Rough figures, taken from calculations and perturbed at random.

The table lists the approximate r²SCAN+rVV10 with HSE06 band edges barrier height for holes going from WSTe to arsenene for monolayer arsenene stacked on monolayer WSTe (remark: this method failed a lab check: barrier for holes) as 1.08 eV.
Method: approximate r²SCAN+rVV10 with HSE06 band edges; property: barrier height for holes going from WSe2 to PtSeTe; structure: monolayer PtSeTe stacked on monolayer WSe2 (remark: this method failed a lab check: barrier for holes); value: about -0.74 eV.
Estimated barrier height for holes going from GaS to Bi2Se3 for monolayer Bi2Se3 stacked on monolayer GaS (remark: this method failed a lab check: barrier for holes) (approximate r²SCAN+rVV10 with HSE06 band edges): about -0.8 eV.
The approximate r²SCAN+rVV10 with HSE06 band edges data give the barrier height for holes going from phosphorene to InOBr for monolayer InOBr stacked on monolayer phosphorene (remark: this method failed a lab check: barrier for holes) as about 2.87 eV.
